Values estimated by a neural network for possibly hypothetical materials (not first-principles results):

## HfGeO4 (P21), Hf migration by the interstitial mechanism, charge: 4, path: the easiest
ML-r²SCAN on a learned potential's paths results
migration barrier: 2.05 eV

## Ga7AlSb8 (F-43m), Al migration by the interstitial mechanism, charge: 3, path: the easiest
ML-HSE06 on a learned potential's paths results
migration barrier: 0.78 eV

## HfZrFe2O7 (Fdd2), Fe migration by the vacancy mechanism, charge: 2, path: the easiest
ML-r²SCAN+U on a learned potential's paths results
migration barrier: 1.66 eV

## ZnNa6S4 (P63mc), sulfur diffusion via vacancies, ion charge: -2, path: the easiest
ML-r²SCAN+rVV10 on a learned potential's paths results
migration barrier: 1.01 eV

## Hf6Sc6Ti6V2N17 (C2/m), N migration by the interstitial mechanism, path: the easiest
ML-r²SCAN on a learned potential's paths results
migration barrier: 1.95 eV

## Ga2ZnTe4 (I-42m), tellurium diffusion via vacancies, ion charge: 2, path: the easiest
ML-r²SCAN+rVV10 on a learned potential's paths results
migration barrier: 1.28 eV

## RaO (Fm-3m), O migration by the vacancy mechanism, charge: -2, path: the easiest
ML-HSE06 on a learned potential's paths results
migration barrier: 0.78 eV

## SrCd3S4 (I-42m), strontium diffusion via vacancies, ion charge: 2, path: the easiest
ML-HSE06 on a learned potential's paths results
migration barrier: 1.05 eV

## MgAlBO4 (P21/m), Mg migration by the interstitial mechanism, charge: 3, path: the easiest
ML-r²SCAN on a learned potential's paths results
migration barrier: 0.92 eV

## AuZnF3 (Pca21), fluorine diffusing interstitially, ion charge: 1, path: the easiest
ML-HSE06 on a learned potential's paths results
migration barrier: 0.18 eV

## ordered Hf0.8Ti0.2N (C2/m), nitrogen diffusing interstitially, path: the easiest
ML-r²SCAN on a learned potential's paths results
migration barrier: 1.16 eV

## SnP2O7 (P21/c), tin diffusion via vacancies, ion charge: 2, path: the easiest
ML-r²SCAN on a learned potential's paths results
migration barrier: 2.25 eV

## Mn (Fm-3m), Mn migration by the interstitial mechanism, path: the easiest
ML-r²SCAN on a learned potential's paths results
migration barrier: 0.42 eV

## Al2GaCo3 (P4/mmm), cobalt diffusing interstitially, path: the easiest
ML-r²SCAN on a learned potential's paths results
migration barrier: 0.35 eV

## PdHfSr8O12 (C222), oxygen diffusion via vacancies, ion charge: -2, path: the easiest
ML-HSE06 on a learned potential's paths results
migration barrier: 1.19 eV

## Ga4BaO7 (C2/c), barium diffusing interstitially, ion charge: 2, path: the easiest
ML-HSE06 on a learned potential's paths results
migration barrier: 0.60 eV